A fitted model's guesses for materials that may not exist.

We ran ML-DFT (r2SCAN) on B1 KF and found that its estimated dE_g/d ln V is -5.4 eV.

When BrInAs2 (space group P6_3/mmc) is calculated with ML-DFT (r2SCAN), the estimated dE_g/d ln V is 3.4 eV.

We ran ML-r²SCAN+U on CaLa2AsO6 (space group C2/m) and found that its estimated dE_g/d ln V is 0.7 eV.

When K8Ti7GaCu8Te24 (space group P-1) is calculated with ML-DFT (r2SCAN), the estimated dE_g/d ln V is 0.6 eV.

We ran ML-DFT (r2SCAN) on BaTi(VO4)2 (space group C2/m) and found that its estimated dE_g/d ln V is -1.1 eV.

We ran ML-r²SCAN+rVV10 on Ca3YP3 (space group P2_13) and found that its estimated dE_g/d ln V is 2.2 eV.

When Na3Mg2V3CdCl18 (space group P-1) is calculated with ML-r²SCAN+U+rVV10, the estimated dE_g/d ln V is 0.6 eV.

We ran ML-DFT (r2SCAN) on CsNaSe (space group Pnma) and found that its estimated dE_g/d ln V is -4.1 eV.

When Si12K12F12 (space group P-1) is calculated with ML-r²SCAN+rVV10, the estimated dE_g/d ln V is 0.0 eV.

We ran ML-DFT (r2SCAN) on KCaBeSi2O6F (space group P212121) and found that its estimated dE_g/d ln V is -5.6 eV.

When BaTa(PO4)2 (space group C2/m) is calculated with ML-r²SCAN+U, the estimated dE_g/d ln V is 0.5 eV.

We ran ML-DFT (r2SCAN) on BaZnSnF6 (space group P3) and found that its estimated dE_g/d ln V is 0.9 eV.